Estimated by a model fitted to DFT

Q: What does ML-predicted HSE give for migration of the Co interstitial in corundum Al2O3 (R-3c, #167) (neutral)?
A: The migration barrier is 1.56 eV.

Task: estimate the estimated HSE result for Re on Hf's site next to Y on Hf's site in monoclinic HfO2 (P21/c) (remark: shallow levels aren't counted).
Answer: (3-/2-) charge transition level above the VBM 5.37 eV

Task: estimate the surrogate HSE result for Cl(i)–Cr(i) in Si (remark: shallow levels aren't counted).
Answer: (+/2+) charge transition level above the VBM 0.28 eV

Task: estimate the ML-HSE result for Lu on Ga's site next to Te on O's site in InGaZnO4 (P2/m) (an ordered alloy).
Answer: binding energy E_b (positive if bound) for Fermi level at the conduction band minimum 0.14 eV

Task: estimate the surrogate HSE result for Mg(In)–Te(As) in CuAu-I ordered In0.5Ga0.5As (P-4m2, #115) (atomically ordered alloy).
Answer: binding energy E_b (positive if bound) for Fermi level in the middle of the gap 0.43 eV

Q: What does estimated HSE give for Ag(Ge)–In(Ge) in Ge?
A: The binding energy E_b (positive if bound) for neutral defects is 0.79 eV.

Task: estimate the ML-HSE result for S on O's site next to Ta on Zn's site in wurtzite ZnO (P63mc).
Answer: binding energy E_b (positive if bound) for Fermi level at the conduction band minimum -0.01 eV

Q: What does surrogate r²SCAN give for N migration by the interstitial mechanism in ZrO2 (P21/c) (monoclinic, charge +1)?
A: The migration barrier is 2.29 eV.

Task: estimate the surrogate HSE result for N(C)–K(i) in 4H-SiC (P63mc, #186) (remark: shallow levels aren't counted).
Answer: (0/2+) charge transition level above the VBM 2.68 eV

Q: What does ML-estimated HSE give for Ga(As)–Ni(Ga) in GaAs?
A: The binding energy E_b (positive if bound) for Ga(As)⁺ + Ni(Ga)⁻ -> (Ga(As)-Ni(Ga))⁰ is 0.96 eV.

Task: estimate the ML-predicted r²SCAN result for migration of the Ru interstitial in ZnSe (+2 charge state).
Answer: migration barrier 1.08 eV

Task: estimate the ML-predicted HSE result for V(Ti)–V(Ti) in rutile (TiO2).
Answer: binding energy E_b (positive if bound) for V(Ti)⁰ + V(Ti)⁰ -> (V(Ti)-V(Ti))⁰ 0.62 eV

Task: estimate the surrogate HSE result for Li(i)–Ni(i) in C (Fd-3m, #227).
Answer: binding energy E_b (positive if bound) for Li(i)⁰ + Ni(i)⁰ -> (Li(i)-Ni(i))⁰ 2.31 eV

Q: What does estimated r²SCAN give for vacancy-mediated Al diffusion on the C sublattice in rock-salt TaC (Fm-3m, #225)?
A: The migration barrier is 4.33 eV.

Q: What does estimated HSE give for Ca on Ga's site next to Mg on Ga's site in β-Ga2O3 (C2/m)?
A: The binding energy E_b (positive if bound) for Ca(Ga)⁺ + Mg(Ga)⁰ -> (Ca(Ga)-Mg(Ga))⁺ is 0.72 eV.

Q: What does ML-HSE give for V(O)–Cr(i) in bixbyite In2O3 (Ia-3, #206)?
A: The binding energy E_b (positive if bound) for V(O)²⁺ + Cr(i)⁺ -> (V(O)-Cr(i))³⁺ is -0.36 eV.